According to ML-r2SCAN, Pt2SnBa (space group P-6m2) has a resistivity at 300 K of 17.7 μΩ cm.